Estimates, from a fitted model

For each compound: ML-estimated band gap [eV]; ML-estimated atomic volume [Å³ per atom]; ML-estimated bulk modulus [GPa]; ML-estimated high-frequency dielectric constant; ML-estimated formation enthalpy [eV/atom]
Hg(DySe2)2 = 1.3, 27.5, 62, 7.2, -1.6
Pd0.96Fe0.04O = 0.9, 11.79, 188, 11.0, -0.67
Mo1 O3 Tl2 = 1.6, 18.73, 28.4, 6.5, -1.4
Na2 O8 Si2 Zn3 = 4.6, 12.60, 72, 2.61, -2.4
Al10 B12 O41 Sr8 = 5.9, 13.03, 85, 2.50, -3.2
O0.1N4.9H7 = 4.8, 8.24, 11.1, 2.47, -0.03
Tl0.02Sb1.98S3 = 1.7, 24.5, 27.4, 12.0, -0.28
BaAgSbSe3 = 1.6, 28.3, 32.3, 8.3, -0.9
Ni1 O1 S1 Sr1 = 1.0, 17.62, 62, 5.7, -1.8
Li1 O4 Sr1 V1 (Cmcm, orthorhombic) = 3.6, 13.35, 67, 3.45, -2.8
Ba0.8Gd0.2CrO4 = 2.5, 15.44, 59, 3.77, -2.5
Cd0.2Ga0.8Sb0.89Te0.11 = 0.66, 29.3, 55, 13.9, -0.22
Li0.96Na0.04InSe2 = 2.7, 25.9, 34.8, 5.1, -1.0
Cu1.95Zn1.1Sn0.9312Ge0.0288Se4 = 1.0, 22.9, 61, 8.8, -0.49
Cu0.84Ni0.16I2O6 = 2.5, 14.47, 36.1, 4.08, -0.48
Ni0.5Eu0.5Cl2 = 2.8, 24.1, 29.1, 3.32, -1.9
(CH4)2SnBr6 = 3.3, 18.88, 8.1, 3.13, -0.34
Ba2 Br1 Fe1 O3 = 2.3, 19.30, 61, 4.09, -2.6
In2FeO4 = 2.0, 12.61, 164, 4.15, -1.8
As2 Mg1 = 1.6, 23.9, 41.1, 8.7, -0.41
Zn3InAsS4Cl4 = 2.8, 23.9, 26.2, 4.38, -0.9
Ca0.5Ta2Mg0.5O6 = 4.4, 11.89, 178, 4.46, -3.2
Ge2 Mg1 Na2 Se6 = 2.4, 26.2, 24.3, 5.1, -0.8
Ag3P10.85As0.15 = 1.4, 20.2, 53, 11.1, -0.07